Machine-learning estimates, not calculations

ZrSi(010)/Pt₂Si(101) interface
functional: ML-r²SCAN+rVV10
work of interfacial separation: 2.82 J/m^2

SiTe₂(0001)/HfSiO₄(100) interface
functional: ML-r²SCAN+rVV10
remark: this method failed a lab check: work of separation
work of interfacial separation: 0.25 J/m^2

C2/m Ni3Sn4(001) on P6/mmm YCu5(11-21)
functional: ML-r²SCAN+rVV10
work of interfacial separation: 2.55 J/m^2

V₃Ge(100)/KErS₂(0001) interface
functional: ML-r²SCAN+rVV10
remark: this method failed a lab check: work of separation
work of interfacial separation: 0.39 J/m^2

hexagonal Co(10-10)/trigonal SiO₂(01-11) interface
functional: ML-r²SCAN+rVV10
remark: this method failed a lab check: work of separation
work of interfacial separation: 1.75 J/m^2

Pd₇Se₂(001)/ZnSnP₂(100) interface
functional: ML-r²SCAN+rVV10
remark: this method failed a lab check: work of separation
work of interfacial separation: 2.29 J/m^2

NbRuSb(110)/Zn₂SnO₄(010) [spinel (110)] interface
functional: ML-r²SCAN+rVV10
work of interfacial separation: 2.87 J/m^2

ScF₃(110)/PbI₂(0001) [4H polytype] interface
functional: ML-r²SCAN+rVV10
work of interfacial separation: 0.18 J/m^2

Sc(0001) coating on rock salt-type TaN(001)
functional: ML-r²SCAN+rVV10
remark: this method has passed no lab check, and failed one on pairs that react
work of separation (WoS): 3.17 J/m^2

R-3m PtCoO2(0001) on P-3m1 Ge2As2Te5(0001)
functional: ML-r²SCAN+rVV10
remark: this method failed a lab check: work of separation
work of interfacial separation: 3.08 J/m^2

Pt(100)/MnPd(101) interface
functional: ML-r²SCAN+rVV10
work of interfacial separation: 4.4 J/m^2

Ta₅Si₃(110)/YZn(110) interface
functional: ML-r²SCAN+rVV10
work of interfacial separation: 3.28 J/m^2

Rh₂P(100)/LaZn(100) interface
functional: ML-r²SCAN+rVV10
work of interfacial separation: 4.59 J/m^2

ZrTe(10-10)/Pt(110) interface
functional: ML-r²SCAN+rVV10
work of interfacial separation: 2.33 J/m^2

Fd-3m HfW2(100) on Im-3m W(111)
functional: ML-r²SCAN+rVV10
work of interfacial separation: 5.33 J/m^2

NbB₂(10-11)/V₈N(100) interface
functional: ML-r²SCAN+rVV10
work of interfacial separation: 5.71 J/m^2

LuIr₂(111)/ZrSi(010) interface
functional: ML-r²SCAN+rVV10
work of interfacial separation: 4.18 J/m^2

Cd(0001)/YScO₃(100) interface
functional: ML-r²SCAN+rVV10
remark: this method failed a lab check: work of separation
work of interfacial separation: 0.68 J/m^2

In(101) on RuO2(100) (rutile structure)
functional: ML-r²SCAN+rVV10
remark: this method has passed no lab check, and failed one on pairs that react
work of separation (WoS): 1.64 J/m^2

Cr₅B₃(101)/Yb(100) interface
functional: ML-r²SCAN+rVV10
work of interfacial separation: 2.85 J/m^2

TaTe₄(100)/Ir(110) interface
functional: ML-r²SCAN+rVV10
work of interfacial separation: 1.99 J/m^2

Cmcm TiSi2(010) on P21/m Nb2Se3(10-1)
functional: ML-r²SCAN+rVV10
work of interfacial separation: 1.54 J/m^2

I41md NbP(101) on I4/mmm MoSi2(001)
functional: ML-r²SCAN+rVV10
work of interfacial separation: 3 J/m^2

TaRu(101)/InGaAs₂(112) [zincblende (110)] interface
functional: ML-r²SCAN+rVV10
remark: this method failed a lab check: work of separation
work of interfacial separation: 2.26 J/m^2

Mo₃B₂(100)/ZrPtGe(100) interface
functional: ML-r²SCAN+rVV10
work of interfacial separation: 4.34 J/m^2

TiSb₂(110)/CuAu(001) interface
functional: ML-r²SCAN+rVV10
work of interfacial separation: 2.62 J/m^2

I4/mmm ZrAl3(001) on I4/mmm TiAl3(001)
functional: ML-r²SCAN+rVV10
work of interfacial separation: 4.3 J/m^2

P4132 Ta3Al2C(110) on Fm-3m Th(110)
functional: ML-r²SCAN+rVV10
work of interfacial separation: 3.45 J/m^2

Cd(0001) coating on baddeleyite-type HfO₂(111)
functional: ML-r²SCAN+rVV10
remark: this method failed a lab check: a work of adhesion's change between two substrates
work of separation (WoS): 0.48 J/m^2

KBr(100)/MgO(100) interface
functional: ML-r²SCAN+rVV10
work of interfacial separation: 0.27 J/m^2

Ni₃P(110)/Y₅Ge₃(10-10) interface
functional: ML-r²SCAN+rVV10
work of interfacial separation: 2.87 J/m^2

Ni(110)/BaHfN₂(001) interface
functional: ML-r²SCAN+rVV10
remark: this method failed a lab check: work of separation
work of interfacial separation: 1.02 J/m^2